Machine-learning estimates, not calculations

{"formula": "RuSe2(100) (Pa-3)/InN(11-20) (P63mc) interface", "xc": "ML-estimated r2SCAN+rVV10", "work of interfacial separation [J/m²]": 2.06}
{"formula": "Ca4As2O(101) (I4/mmm)/K2UO4(001) (I4/mmm) interface", "xc": "ML-estimated r2SCAN+rVV10", "work of interfacial separation [J/m²]": 0.74}
{"formula": "Ru5Si3(100) (Pbam)/Hf5Te4(110) (I4/m) interface", "xc": "ML-estimated r2SCAN+rVV10", "work of interfacial separation [J/m²]": 2.51}
{"formula": "K(110) on top of Mo2N(101)", "xc": "ML-estimated r2SCAN+rVV10", "remark": "this method has passed no lab check, and failed one on pairs that react", "work of separation (WoS) [J/m²]": 1.37}
{"formula": "Im-3m Ta(111) on P-4m2 AlGaAs2(001) [zincblende (100)]", "xc": "ML-estimated r2SCAN+rVV10", "remark": "this method failed a lab check: work of separation", "work of interfacial separation [J/m²]": 3.41}
{"formula": "Bi(0001) (R-3m)/CuS(0001) (P63/mmc) interface", "xc": "ML-estimated r2SCAN+rVV10", "work of interfacial separation [J/m²]": 0.67}
{"formula": "Ti3B4(001) (Immm)/SrPd5(11-21) (P6/mmm) interface", "xc": "ML-estimated r2SCAN+rVV10", "work of interfacial separation [J/m²]": 3.99}
{"formula": "P42/n Hf3Ge(100) on Fm-3m LaMg3(100)", "xc": "ML-estimated r2SCAN+rVV10", "work of interfacial separation [J/m²]": 2.5}